Machine-learning estimates, not calculations

compound	functional	remark	work of separation [J/m²]
Cmcm YGe3(010) on R-3 Pd20Te7(01-12)	estimated r²SCAN+rVV10	-	2.93
ThNi2(10-10) (P6/mmm) on LuNiSb(100) (F-43m)	estimated r²SCAN+rVV10	this method failed a lab check: work of separation	3.08
Fe4N(110) (Pm-3m) on CoSn2(110) (I4/mcm)	estimated r²SCAN+rVV10	-	3.55
Im-3m Mo(100) on Cmcm SrSn(010)	estimated r²SCAN+rVV10	-	1.75
Fm-3m PtIn2(111) on P42/nmc Nb4O5(101)	estimated r²SCAN+rVV10	-	1.68
Pt2Si(101) (I4/mmm) on TiSi2(001) (Cmcm)	estimated r²SCAN+rVV10	-	2.9
Ge4As2Te7(0001) (R-3m) on CrBr3(0001) (R-3)	estimated r²SCAN+rVV10	-	0.23
Cu(111) (Fm-3m) on Pb(111) (Fm-3m)	estimated r²SCAN+rVV10	-	1.94
Li(110) (Im-3m) on Y3GaO6(110) (Cmc21)	estimated r²SCAN+rVV10	this method failed a lab check: work of separation	1.25
Zr-terminated SrZrO3(010)/Cr(110) interface	estimated r²SCAN+rVV10	this method failed a lab check: a work of adhesion's change between two substrates	1.74
Im-3m Cr(110) on P-6m2 WC(10-10)	estimated r²SCAN+rVV10	-	5.36
Ta2C(0001) (P-3m1) on LiBr(100) (Fm-3m)	estimated r²SCAN+rVV10	this method failed a lab check: work of separation	0.55
NbGe2(10-10) (P6222) on Ca4Sb2O(001) (I4/mmm)	estimated r²SCAN+rVV10	this method failed a lab check: work of separation	1.15
ZnO(11-20) (P63mc) on Ag2O3(010) (Fdd2)	estimated r²SCAN+rVV10	-	1.55
V3S(110) (I-42m) on Tm(10-11) (P63/mmc)	estimated r²SCAN+rVV10	-	2.69
Ti2GaN(0001) (P63/mmc) on InP(110) (F-43m)	estimated r²SCAN+rVV10	this method failed a lab check: work of separation	3.04